Compound & Method & Remark & Result \\
\hline
β-Al0.5In0.25Ga1.25O3/β-AlIn0.25Ga0.75O3 on β-Ga2O3(010) & an ML model of a dielectric-dependent hybrid with spin–orbit coupling & this method failed a lab check & CBO (β-AlIn0.25Ga0.75O3 − β-Al0.5In0.25Ga1.25O3) 0.40 eV \\
KTaO3/KNb0.5Sb0.5O3 on KTa0.25Nb0.75O3(001) & an ML model of a dielectric-dependent hybrid with spin–orbit coupling & this method failed a lab check & CBO (KNb0.5Sb0.5O3 − KTaO3) 0.49 eV \\
junction between LaLu0.25Al0.75O3 and YIn0.75Sc0.25O3, pseudomorphic on LaScO3(001) & an ML model of a dielectric-dependent hybrid with spin–orbit coupling & this method failed a lab check & CBO (YSc0.25In0.75O3 − LaAl0.75Lu0.25O3) -0.68 eV \\
β-Al1.25In0.25Ga0.5O3/β-Al0.75In0.25GaO3 on β-AlGaO3(010) & an ML model of a dielectric-dependent hybrid with spin–orbit coupling & this method failed a lab check & CBO (β-Al0.75In0.25GaO3 − β-Al1.25In0.25Ga0.5O3) -0.24 eV \\
LaAl0.5Lu0.5O3/Ba0.5Sr0.5Hf0.75Ti0.25O3 on KNbO3(001) & an ML model of a dielectric-dependent hybrid with spin–orbit coupling & this method failed a lab check & CBO (Ba0.5Sr0.5Hf0.75Ti0.25O3 − LaAl0.5Lu0.5O3) -2.37 eV \\
junction between YScO3 and Pb0.5Ca0.5ZrO3, pseudomorphic on SrTiO3(001) & an ML model of a dielectric-dependent hybrid with spin–orbit coupling & this method failed a lab check & CBO (Ca0.5Pb0.5ZrO3 − YScO3) -1.52 eV \\
junction between SrZrO3 and NaSbO3, pseudomorphic on KTa0.5Nb0.5O3(001) & an ML model of a dielectric-dependent hybrid with spin–orbit coupling & this method failed a lab check & CBO (NaSbO3 − SrZrO3) -3.27 eV \\
junction between Ag0.5K0.5TaO3 and Na0.5K0.5SbO3, pseudomorphic on KNbO3(001) & an ML model of a dielectric-dependent hybrid with spin–orbit coupling & this method failed a lab check & CBO (K0.5Na0.5SbO3 − K0.5Ag0.5TaO3) -2.13 eV \\
junction between PbSnO3 and KNb0.75Ta0.25O3, pseudomorphic on BiGa0.75Sc0.25O3(001) & an ML model of a dielectric-dependent hybrid with spin–orbit coupling & this method failed a lab check & CBO (KTa0.25Nb0.75O3 − PbSnO3) -0.73 eV \\
junction between β-Ga2O3 and β-Al0.75In0.5Ga0.75O3, pseudomorphic on β-AlIn0.5Ga0.5O3(010) & an ML model of a dielectric-dependent hybrid with spin–orbit coupling & this method failed a lab check & CBO (β-Al0.75In0.5Ga0.75O3 − β-Ga2O3) 0.03 eV \\
junction between SrTiO3 and LaSc0.75Al0.25O3, pseudomorphic on K0.5Ag0.5Ta0.75Sb0.25O3(001) & an ML model of a dielectric-dependent hybrid with spin–orbit coupling & this method failed a lab check & CBO (LaAl0.25Sc0.75O3 − SrTiO3) 2.63 eV \\
junction between PbSn0.75Zr0.25O3 and LaInO3, pseudomorphic on PbZr0.25Sn0.75O3(001) & an ML model of a dielectric-dependent hybrid with spin–orbit coupling & this method failed a lab check & CBO (LaInO3 − PbZr0.25Sn0.75O3) 0.60 eV \\
junction between SrHfO3 and SrHf0.5Zr0.5O3, pseudomorphic on PrScO3(001) & an ML model of a dielectric-dependent hybrid with spin–orbit coupling & this method failed a lab check & CBO (SrZr0.5Hf0.5O3 − SrHfO3) -0.28 eV \\
junction between β-Ga1.5In0.5O3 and β-Ga1.5Al0.5O3, pseudomorphic on β-Al0.5In0.25Ga1.25O3(001) & an ML model of a dielectric-dependent hybrid with spin–orbit coupling & this method failed a lab check & CBO (β-Al0.5Ga1.5O3 − β-In0.5Ga1.5O3) 0.65 eV \\
junction between β-In0.25Al0.75GaO3 and β-Ga0.75Al1.25O3, pseudomorphic on β-Al0.5In0.25Ga1.25O3(−201) & an ML model of a dielectric-dependent hybrid with spin–orbit coupling & this method failed a lab check & CBO (β-Al1.25Ga0.75O3 − β-Al0.75In0.25GaO3) 0.46 eV \\
junction between NaNbO3 and KSb0.25Nb0.75O3, pseudomorphic on Ca0.5Pb0.5Zr0.5Ge0.5O3(001) & an ML model of a dielectric-dependent hybrid with spin–orbit coupling & this method failed a lab check & CBO (KNb0.75Sb0.25O3 − NaNbO3) -0.24 eV \\